ML estimates for materials that may not exist (not simulated directly)

Q: What does ML-r2SCAN+rVV10 give for two-layer ZnAl2S4 (remark: this method failed a lab check)?
A: The work of adhesion is 0.449 J/m².